Estimated by a model fitted to DFT

V (110)/sinoite-structured Si2N2O (010) stack | surrogate r2SCAN+rVV10 (remark: this method failed its lab check) | W_sep: 3.14 J m-2
R-3m Sb(0001) on Fm-3m Ni(111) | surrogate r2SCAN+rVV10 | W_sep: 1.86 J m-2
fcc Al (111) deposited on cubic HfW2 (111) | surrogate r2SCAN+rVV10 | W_sep: 4.56 J m-2
fcc Au (110) deposited on triclinic Ca2V2O7 (001) | surrogate r2SCAN+rVV10 (remark: this method failed a lab check: work of separation) | W_sep: 0.72 J m-2
cubic GaAs (110) deposited on orthorhombic FeSe2 (010) | surrogate r2SCAN+rVV10 | W_sep: 0.56 J m-2
tetragonal Ni3P (100) deposited on hexagonal SrAgP (10-14) | surrogate r2SCAN+rVV10 (remark: this method failed a lab check: work of separation) | W_sep: 2.04 J m-2
rutile IrO2 (110) deposited on AuCu3-type TmIn3 (100) | surrogate r2SCAN+rVV10 | W_sep: 3.77 J m-2
P4mm PbTiO3(210) on R-3m RbTbS2(10-14) | surrogate r2SCAN+rVV10 | W_sep: 1.27 J m-2
orthorhombic CrB (010) deposited on cubic BeS (110) | surrogate r2SCAN+rVV10 (remark: this method failed a lab check: work of separation) | W_sep: 1.8 J m-2
C40 NbGe2 (10-10) deposited on monoclinic ZrTe3 (10-1) | surrogate r2SCAN+rVV10 | W_sep: 1.56 J m-2
β′-NbRu (110) deposited on tetragonal HgI2 (001) | surrogate r2SCAN+rVV10 (remark: this method failed a lab check: work of separation) | W_sep: 1.71 J m-2
Ccce AuSn4(001) on Pm-3m TmIn3(110) | surrogate r2SCAN+rVV10 | W_sep: 1.5 J m-2
hexagonal TaB2 (10-11) deposited on tetragonal GeO2 (100) | surrogate r2SCAN+rVV10 (remark: this method failed a lab check: work of separation) | W_sep: 1.03 J m-2
Pm-3m HfRu(111) on P6/mmm ScB2(0001) | surrogate r2SCAN+rVV10 | W_sep: 5.43 J m-2
hexagonal Ti2AlC (0001) deposited on zinc-blende BeTe (111)B | surrogate r2SCAN+rVV10 (remark: this method failed a lab check: work of separation) | W_sep: 2.33 J m-2
cubic Sc3InN (100) deposited on orthorhombic Si2CN4 (100) | surrogate r2SCAN+rVV10 (remark: this method failed a lab check: work of separation) | W_sep: 2.04 J m-2
tetragonal SrNb4O6 (001) deposited on rock-salt LaBi (100) | surrogate r2SCAN+rVV10 | W_sep: 0.82 J m-2
P42/nmc ZrO2(001) on P4/nmm BaZrN2(001) | surrogate r2SCAN+rVV10 | W_sep: 0.7 J m-2
P-3m1 Ni2In3(10-10) on Fd-3m LaRh2(110) | surrogate r2SCAN+rVV10 | W_sep: 2.92 J m-2
P63/mcm Hf5Si3(10-10) on P6/mmm TiB2(0001) | surrogate r2SCAN+rVV10 | W_sep: 5.54 J m-2
La (111)/BN (110) (zinc blende type) stack | surrogate r2SCAN+rVV10 (remark: this method failed its lab check) | W_sep: 1.77 J m-2
cubic ZrIr3 (110) deposited on cubic AlP (100) | surrogate r2SCAN+rVV10 (remark: this method failed a lab check: work of separation) | W_sep: 4.02 J m-2
cubic AgCl (100) deposited on perovskite GdScO3 (001) | surrogate r2SCAN+rVV10 | W_sep: 0.98 J m-2
Pnma GdGaO3(110) on I-42d CuGaSe2(101) | surrogate r2SCAN+rVV10 | W_sep: 0.76 J m-2